Values estimated by a neural network for real and hypothetical materials (not calculations)

formula, symmetry, theory, root mean square (RMS) electron velocity on the Fermi surface [×10⁵ m/s]
tetragonal HfIrCuZn, No. 119, ML-r2SCAN meta-GGA, 3.86